Machine-learning estimates, not calculations

Calculations on Ca on the Al sublattice adjacent to one Be atom in place of a host Al atom in corundum (Al2O3) with ML-HSE06 yield a binding energy (positive if they attract) (Be_Al(0) + Ca_Al(0) → Be_Al–Ca_Al(0)) of 1.14 eV.
With estimated r2SCAN, we obtain for interstitial Ta carrying total charge 0 in ZrO2 (space group P21/c) (monoclinic) an activation energy for migration of 2.56 eV.
Calculations on a complex of a rhenium atom occupying a hafnium site and zirconium on the hafnium site in m-HfO2 with surrogate HSE06 yield an equilibrium binding energy at the conduction band's bottom of -0.1 eV.
Calculations on Mn on Al's site next to Si on Al's site in wurtzite AlN with ML-HSE06 yield a binding energy in the neutral charge state of 3.98 eV.
With ML-predicted HSE06, we obtain for the nearest-neighbour configuration of the N interstitial and the F interstitial in 4H-SiC (space group P63mc) a binding energy (positive if they attract) (between neutral defects) of 2.77 eV.
Calculations on interstitial Se atoms carrying total charge +2 in Ga2O3 (space group C2/m) (β-phase) with estimated r2SCAN yield a migration barrier of 0.6 eV.
Calculations on Mo occupying one Zn site and a single Al atom replacing Zn side by side in wurtzite ZnO with ML-estimated HSE06 yield a binding energy when E_F lies at the valence band's top of -1.41 eV.
With surrogate HSE06, we obtain for Si on Ge's site next to interstitial Cl in alpha-quartz GeO2 (space group P3121) a binding energy associated with Si_Ge(0) + Cl_i(+1) → Si_Ge–Cl_i(+1) of 0.24 eV.
Calculations on W substituting for Ga directly beside the V_Ga defect in wurtzite GaN with estimated HSE06 yield a binding energy for E_F pinned at mid-gap of 3.33 eV.
Calculations on Na substituting for Ca adjacent to Mg occupying one Ca site in fluorite CaF2 with ML-HSE06 yield a complex binding energy, Mg_Ca(0) + Na_Ca(0) → Mg_Ca–Na_Ca(0) of 0.42 eV.
With estimated HSE06, we obtain for a vacancy on the La sublattice in the first coordination shell of Mn substituting for La in rhombohedral LaAlO3 (remark: shallow levels aren't counted) a 0/-1 ionization level above the VBM of 0.63 eV.
Calculations on B on In's site next to interstitial Co in zinc-blende InP with surrogate HSE06 (remark: shallow levels aren't counted) yield a +2/+1 thermodynamic level (from VBM) of 0.38 eV.
Calculations on the first-neighbour pair formed by K at an interstitial site and the Cu interstitial in silicon with estimated HSE06 (remark: shallow levels aren't counted) yield a ε(+2/+1) referenced to the valence band edge of 0.64 eV.
With surrogate HSE06, we obtain for O substituting for C with one N atom in an interstitial position as its nearest neighbour in diamond an energy lowering upon pairing, O_C(0) + N_i(0) → O_C–N_i(0) of 4.41 eV.